Machine-learning estimates, not calculations

1. quartz-type GeO2, magnesium dopant on a germanium site next to an yttrium dopant on a germanium site (MgGe–YGe): surrogate HSE06 binding energy Eb for (Mg_Ge-Y_Ge)[0] from Mg_Ge[0] + Y_Ge[0] (positive = bound) 2.2 eV
2. Ge, substitutional aluminum next to the copper interstitial (Al_Ge–Cu_i): ML-predicted HSE06 binding energy Eb for neutral pair from neutral constituents (positive = bound) 1.17 eV
3. 3C-SiC, germanium dopant on a carbon site next to a phosphorus dopant on a carbon site (GeC–PC): ML-estimated HSE06 binding energy Eb for (Ge_C-P_C)[2+] from Ge_C[+] + P_C[+] (positive = bound) -0.33 eV
4. α-quartz SiO2 (space group P3221), phosphorus dopant on an oxygen site next to a selenium dopant on an oxygen site (PO–SeO): ML-estimated HSE06 binding energy Eb for Fermi level at the valence band maximum (positive = bound) 0.59 eV
5. β-Ga2O3 (space group C2/m), Fe on Ga's site next to W on Ga's site: ML-HSE06 binding energy Eb for (Fe_Ga-W_Ga)[2+] from Fe_Ga[0] + W_Ga[2+] (positive = bound) 0.09 eV
6. GaN, magnesium dopant on a gallium site next to a selenium dopant on a nitrogen site (MgGa–SeN): surrogate HSE06 binding energy Eb for neutral pair from neutral constituents (positive = bound) 3.69 eV
7. Si, substitutional scandium next to the carbon interstitial (Sc_Si–C_i): ML-estimated HSE06 binding energy Eb for neutral pair from neutral constituents (positive = bound) 1.52 eV
8. HfO2 (space group Pca21), niobium dopant on a hafnium site next to the hydrogen interstitial (Nb_Hf–H_i): ML-predicted HSE06 binding energy Eb for Fermi level at the host's own trapped hole's level (positive = bound) -0.06 eV
9. AlN, magnesium dopant on an aluminum site next to the cobalt interstitial (Mg_Al–Co_i): ML-estimated HSE06 binding energy Eb for (Mg_Al-Co_i)[+] from Mg_Al[-] + Co_i[2+] (positive = bound) 1.48 eV
10. bixbyite In2O3, iron dopant on an indium site next to the hydrogen interstitial (Fe_In–H_i): estimated HSE06 binding energy Eb for (Fe_In-H_i)[0] from Fe_In[-] + H_i[+] (positive = bound) 0.79 eV
11. hafnon (HfSiO4), magnesium dopant on a silicon site next to a sodium dopant on a hafnium site (MgSi–NaHf): ML-predicted HSE06 binding energy Eb for neutral pair from neutral constituents (positive = bound) 1.76 eV
12. theta-Al2O3, magnesium dopant on an aluminum site next to the potassium interstitial (Mg_Al–K_i): ML-HSE06 binding energy Eb for (Mg_Al-K_i)[+] from Mg_Al[0] + K_i[+] (positive = bound) 0.43 eV
13. HfZrO4 (space group Pc), P on Zr's site next to Y on Hf's site, an ordered alloy: surrogate HSE06 binding energy Eb for (P_Zr-Y_Hf)[0] from P_Zr[+] + Y_Hf[-] (positive = bound) 0.5 eV
14. GaP, beryllium dopant on a gallium site next to a carbon dopant on a phosphorus site (BeGa–CP): ML-HSE06 binding energy Eb for neutral pair from neutral constituents (positive = bound) -0.41 eV
15. InGaZnO4 (space group P2/m), antimony dopant on a zinc site next to interstitial oxygen (Sb_Zn–O_i), ordered alloy structure: ML-HSE06 binding energy Eb for (Sb_Zn-O_i)[+] from Sb_Zn[+] + O_i[0] (positive = bound) 1.63 eV
16. rutile SnO2, silicon dopant on a tin site next to the sodium interstitial (Si_Sn–Na_i): ML-estimated HSE06 binding energy Eb for Fermi level at the valence band maximum (positive = bound) 0.02 eV
17. zinc-blende GaAs (space group F-43m), C on Ga's site next to Cu on Ga's site: ML-HSE06 binding energy Eb for (C_Ga-Cu_Ga)[-] from C_Ga[+] + Cu_Ga[2-] (positive = bound) 0.75 eV
18. β-Si3N4 (space group P63/m), boron dopant on a silicon site next to a carbon dopant on a silicon site (BSi–CSi): estimated HSE06 binding energy Eb for (B_Si-C_Si)[-] from B_Si[-] + C_Si[0] (positive = bound) 0.07 eV
19. wurtzite ZnO (space group P63mc), S on O's site next to interstitial Mn: ML-predicted HSE06 binding energy Eb for (S_O-Mn_i)[0] from S_O[0] + Mn_i[0] (positive = bound) 0.03 eV
20. ZrSiO4 (space group I41/amd), lithium dopant on a silicon site next to the manganese interstitial (Li_Si–Mn_i): surrogate HSE06 binding energy Eb for neutral pair from neutral constituents (positive = bound) 7.58 eV
21. hexagonal BN, germanium dopant on a boron site next to a vacancy on the nitrogen sublattice (GeB–VN): ML-HSE06 binding energy Eb for neutral pair from neutral constituents (positive = bound) 5 eV
22. cubic Y2O3, oxygen-on-yttrium antisite defect next to a zinc dopant on an yttrium site (OY–ZnY): ML-HSE06 binding energy Eb for (O_Y-Zn_Y)[2+] from O_Y[2+] + Zn_Y[0] (positive = bound) 0.95 eV
23. zinc-blende ZnS (space group F-43m), B on Zn's site next to Y on Zn's site: surrogate HSE06 binding energy Eb for Fermi level at the valence band maximum (positive = bound) -0.08 eV